Properties predicted by machine learning for known or invented materials

When rhombohedral GeSb₂Te₄(0001) with a zinc-blende ZnTe(110) overlayer is calculated with ML-r2SCAN+rVV10 with HSE06 band edges, the E_v(ZnTe) - E_v(GeSb₂Te₄) is -0.6 eV.

When cubic Si(110) with a tetragonal Sr₄P₂O(001) overlayer, fit 2 is calculated with ML-r2SCAN+rVV10 with HSE06 band edges, the E_v(Sr₄P₂O) - E_v(Si) is -0.8 eV.

We ran ML-r2SCAN+rVV10 with HSE06 band edges on P4/nmm WO3(001) on I4/mmm OsAl2(001), fit 2 and found that its E_v(WO₃) - E_v(OsAl₂) is -2.1 eV.

We ran ML-r2SCAN+rVV10 with HSE06 band edges on Fm-3m Li2S(110) on Pnma CaTiO3(010) and found that its E_v(Li₂S) - E_v(CaTiO₃) is 1.8 eV.